Machine-learning estimates, not calculations

| crystal | theory | remark | result |
|---|---|---|---|
| I4/mmm Ba2PbO4(001) on top of P4_2/mnm MgF2(100) | ML-r2SCAN+rVV10 | - | work of interfacial separation 0.6 J m⁻² |
| Pm-3m MgAg(111) on top of P6_3/mmc Sc2O2S(0001) | ML-r2SCAN+rVV10 | this method failed a lab check: work of separation | work of interfacial separation 0.8 J m⁻² |
| Pm-3m MgAu(110) on top of I4_1/amd TiO2(101) | ML-r2SCAN+rVV10 | this method failed a lab check: work of separation | work of interfacial separation 1 J m⁻² |
| Pm-3m LaPd3(110) on top of Fm-3m SrS(100) | ML-r2SCAN+rVV10 | this method failed a lab check: work of separation | work of interfacial separation 1.2 J m⁻² |
| AgMg(110) on NaF(001) (rock salt structure) | ML-r2SCAN+rVV10 | this method failed a lab check: a work of adhesion's change between two substrates | work of separation (WoS) 0.4 J m⁻² |
| Fm-3m PbSe(110) on top of C222_1 Y3TaO7(100) | ML-r2SCAN+rVV10 | - | work of interfacial separation 0.8 J m⁻² |
| Cmcm CaAg(010) on top of Fm-3m TbAs(100) | ML-r2SCAN+rVV10 | - | work of interfacial separation 1.3 J m⁻² |
| Ir(001)–TaB(111) interface | ML-r2SCAN+rVV10 | this method has passed no lab check, and failed one on pairs that react | work of separation (WoS) 6.2 J m⁻² |